{"formula": "rhombohedral Sc3Ti6Nb3Pd2Rh3", "sg": "R3m", "xc": "ML-GGA-PBEsol", "shear modulus μ [GPa]": 59}
{"formula": "(112) tetragonal CoLiV2 surface", "sg": "P4/mmm", "xc": "ML-r²SCAN", "surface energy [J/m2]": 1.75}
{"formula": "hexagonal Cs2KIn4B4N4", "sg": "P-6m2", "case": "neutral nitrogen monovacancy, N-rich", "xc": "ML-r²SCAN", "defect formation enthalpy ΔH_f [eV]": 6.03}
{"formula": "CaBi2 on 4H-SiC(000-1)", "xc": "ML-r²SCAN", "specific interfacial energy [J/m2]": 1.39}
{"formula": "AlSi on amorphous HfSiO4 with 7 O/nm² between them", "xc": "ML-r²SCAN", "remark": "a learned potential made the glass; this method failed a lab check", "effective gate work function φ_m,eff [eV]": 3.94}
{"formula": "Na0.5K0.5Ta0.5Nb0.5O3/LaAlO3 on LaAlO3(001)", "xc": "an ML model of a dielectric-dependent hybrid with spin–orbit coupling", "remark": "this method failed a lab check", "VBO (Na0.5K0.5Ta0.5Nb0.5O3 − LaAlO3) [eV]": -0.02}
{"formula": "amorphous SiO2/HfO2 with a mixed-oxide dipole layer (50% In, 50% Ga)", "xc": "ML-r²SCAN", "remark": "a learned potential made the glass; this method failed a lab check; the HfO2 is largely crystalline", "V_t shift [V]": -0.038}
{"formula": "Fm-3m BaTe(100) on F-43m GaAs(111)A, fit 2", "xc": "ML-r2SCAN+rVV10 with HSE06 band edges", "VBO (BaTe − GaAs) [eV]": -0.79}